Surrogate-model predictions

The Be_{Hf}–Mg_{Hf} pair in HfZrO4 (HZO) (Pc) (alloy with ordered site occupancy) was studied in ML-predicted DFT-HSE06, where its binding energy (positive if they attract) (Be_Hf(-2) + Mg_Hf(-2) → Be_Hf–Mg_Hf(-4)) equals -0.34 eV. Interstitial As (As_{i}) diffusion in 4H-silicon carbide (charge state -1) was studied in ML-estimated DFT-r2SCAN, where its migration barrier equals 1.89 eV.